Formula & Space group & Method & Direct absorption onset at α = 1 μm⁻¹ [eV] \\
\hline
Ag2SnTe2 & C2/c & ML-r²SCAN shifted to the HSE06 gap with spin–orbit coupling & 0.63 \\
CuVPS5 & P-1 & ML-r²SCAN+rVV10 shifted to the HSE06 gap & 1.74 \\
C13H18N2O7 & P1 & ML-r²SCAN+rVV10 shifted to the HSE06 gap & 4.70 \\
CsLuCdSe2S & P-1 & ML-r²SCAN+rVV10 shifted to the HSE06 gap & 3.29 \\
TlLa2AgS4 & Cmcm & ML-r²SCAN+rVV10 shifted to the HSE06 gap & 2.82 \\
Hg3VSe2F6 & C2/m & ML-r²SCAN+U shifted to the HSE06 gap & 3.83 \\
CaV2S6 & C2/m & ML-r²SCAN+rVV10 shifted to the HSE06 gap & 1.57 \\
NaSiAsTe & Pca21 & ML-r²SCAN shifted to the HSE06 gap with spin–orbit coupling & 2.15 \\
BaTaNbO6 & P63 & ML-r²SCAN shifted to the HSE06 gap & 5.54 \\
Zn2Si5O12 & C2 & ML-r²SCAN shifted to the HSE06 gap & 6.61 \\
CaHg3As6O18Br2 & P1 & ML-r²SCAN+rVV10 shifted to the HSE06 gap & 3.31 \\
C28H22Ag2Cl2O8 & P-1 & ML-r²SCAN shifted to the HSE06 gap with spin–orbit coupling & 2.89 \\